Calculated results with some random noise added

ordered zinc-blende GaInAs₂ (P4̄m2), vacancy-assisted diffusion of substitutional Sb on As sites, charge state +1 | approximate HSE06 | migration energy (Em) for three-dimensional transport: 2.63 eV
o-HfO₂ (Pca2₁), Ti–H defect pair (Ti_{Hf}–Hᵢ) | approximate HSE06 | binding energy ((Ti_{Hf}-Hᵢ) (q = -2) from Ti_{Hf} (q = -1) + Hᵢ (q = -1), positive if bound): -0.09 eV
cubic In₂O₃, Zn atom occupying an In lattice site (ZnIn) | approximate HSE06 (remark: the host may rearrange around Zn_In(+1)) | transition level ε(+/0) measured down from the CBM: 1.85 eV
ZrHfO₄ (Pc), N–Y defect pair (NO–YZr), modeled as an ordered alloy | approximate HSE06 (remark: the host may rearrange around N_O–Y_Zr(+4); N_O–Y_Zr(+4) may not be converged; the host may rearrange around N_O(+5); N_O(+5) may not be converged) | binding energy ((N_{O}-Y_{Zr}) (q = +4) from N_{O} (q = +5) + Y_{Zr} (q = -1), positive if bound): 1.02 eV